* glassy Si0.67La0.26B0.07O1.015N0.547: ML-r2SCAN (remark: a learned potential made the glass) zero-frequency dielectric constant 11.1